amorphous Cu51In49 oxide by ML-r2SCAN meta-GGA (remark: a learned potential made the glass) => low-frequency dielectric constant 15.2
MgAg$_2$In [P4/mmm] by ML-r2SCAN meta-GGA => modulus of rigidity 23.4 GPa
Sc$_4$GeS$_2$ [I4/mmm], germanium–scandium anti-site defect pair, charge: 0 by ML-r2SCAN meta-GGA => energy required to interchange two atoms on nearby lattice sites 4.89 eV
ordered Ga$_{0.25}$Al$_{0.75}$B(10$\bar{1}$1) surface [R$\bar{3}$m] by ML-r2SCAN meta-GGA => meta-GGA (r2SCAN) adsorption energy for *H -0.48 eV
BiOI(001) on BaMoO$_4$(001) by ML-r2SCAN+rVV10 with HSE06 band edges => valence-band offset (BiOI minus BaMoO$_4$) 0.94 eV
AgMnTe$_4$ [C2/m] by ML-r2SCAN+rVV10 => formation energy from the elements -0.18 eV/atom
SrO$_2$(001) contacted by Ni$_3$B(010) by ML-r2SCAN+rVV10 with HSE06 band edges (remark: this method failed a lab check) => Schottky barrier to the conduction band 3.21 eV
FeCoSb$_6$(20$\bar{1}$) surface [C2/m] by ML-RPBE => RPBE ΔE$_{ads}$(*H) -0.02 eV